Properties predicted by machine learning (not calculations):

With ML-r2SCAN, we obtain for CuIr4La2B4 in C2/m a room-temperature resistivity of 58 uOhm cm.